{"compound": "monoclinic Ti5In2", "space_group": "#12", "system": "neutral V_Ti, Ti-rich limit", "method": "ML-r2SCAN meta-GGA", "energy of formation [eV]": 1.6}